{"formula": "BaCaNiWO6", "sg": "F-43m", "case": "(211) surface", "xc": "ML-r2SCAN", "surface energy σ [J/m^2]": 1.08}
{"formula": "HfSi(110)/hexagonal InBO3(11-20)", "xc": "ML-r2SCAN+rVV10 with HSE06 band edges", "remark": "this method failed a lab check", "electron barrier height [eV]": 0.68}
{"formula": "Y2Cu3Ti5", "sg": "P-4m2", "xc": "ML-r2SCAN", "predicted band gap E_g [eV]": 0.00}
{"formula": "Ca18NiPt2Rh3", "sg": "P-6m2", "xc": "ML-r2SCAN", "shear modulus G [GPa]": 15.1}
{"formula": "amorphous Ta37Sb33Y30 oxide", "xc": "ML-HSE06", "remark": "a learned potential made the glass", "predicted band gap including tail states [eV]": 4.54}
{"formula": "HPOF2", "sg": "Pbca", "case": "F-site vacancy, in the growth that favours it most", "xc": "ML-r2SCAN with HSE06 band edges", "remark": "further charges may be stable", "formation energy (E_F = E_g/2) [eV]": 1.62}
{"formula": "Ca3SnO(110) with a Ni3Sn4(100) overlayer", "xc": "ML-r2SCAN+rVV10", "remark": "this method failed a lab check", "W_sep [J/m^2]": 1.82}
{"formula": "a-Se52Si14Te28Ti6", "xc": "ML-r2SCAN+rVV10", "remark": "a learned potential made the glass", "formation energy E_f [eV/atom]": -0.25}
{"formula": "NbBi3", "sg": "Imma", "xc": "ML-r2SCAN+rVV10", "shear modulus G [GPa]": 27.5}
{"formula": "junction between In0.25Al0.75As0.9375P0.0625 and InAsP (P content 6.25%) on Al0.4375Ga0.5625As(001)", "xc": "ML-HSE06 + spin-orbit coupling", "remark": "this method failed a lab check", "ΔE_c (InAs0.9375P0.0625 relative to In0.25Al0.75As0.9375P0.0625) [eV]": -0.81}
{"formula": "Cmcm FeAl6(111) on P21/c Co2Al9(001)", "xc": "ML-r2SCAN+rVV10", "remark": "this method failed a lab check", "W_sep [J/m^2]": 2.77}
{"formula": "a-Lu4Se57Sn39", "xc": "ML-r2SCAN+rVV10", "remark": "a learned potential made the glass", "formation energy E_f [eV/atom]": -0.39}
{"formula": "NaAgS", "sg": "P4/nmm", "xc": "ML-HSE06", "predicted band gap E_g [eV]": 1.47}
{"formula": "6H-SiC(0001) contacted by PtTe2", "xc": "ML-r2SCAN", "interfacial energy σ [J/m^2]": 1.05}
{"formula": "Ba3In2Sn7", "sg": "P2/m", "xc": "ML-r2SCAN", "E_form [eV/atom]": -0.46}
{"formula": "carbon in iridium at 550 K", "xc": "ML-r2SCAN", "grain boundary segregation free energy [eV]": -1.22}